* monoclinic Cd9Ga14SiS32(110) surface (C2/m): ML-DFT (r2SCAN) IP 6.13 eV
* rhombohedral SrHf(BO3)2(01-12) surface (R-3): ML-DFT (LDA) IP 7.41 eV
* monoclinic C12H13NO3S(001) surface (P21): ML-r2SCAN+rVV10 IP 5.54 eV
* GeB2O4 (Pbcn), (111) surface: ML-r2SCAN+rVV10 IP 6.42 eV
* Ac2SbH3 (Pnma), (001) surface: ML-DFT (r2SCAN) IP 3.67 eV
* tetragonal KAgTe(001) surface (P4/nmm): ML-r2SCAN+rVV10 IP 2.63 eV
* K2MgHfO4 (P2/m), (001) surface: ML-DFT (r2SCAN) IP 1.81 eV
* LiBSe2 (P-4m2), (001) surface: ML-DFT (r2SCAN) IP 4.17 eV
* Y2Ga6RuO14 (C2/c), (22-1) surface: ML-DFT (r2SCAN) IP 5.24 eV
* monoclinic Mg2TaO4(110) surface (Cc): ML-DFT (PBEsol) IP 3.44 eV
* hexagonal Li6WN4(10-11) surface (P63mc): ML-DFT (r2SCAN) IP 3.67 eV
* rhombohedral ScPaSe4(0001) surface (R-3m): ML-r2SCAN+rVV10 IP 6.36 eV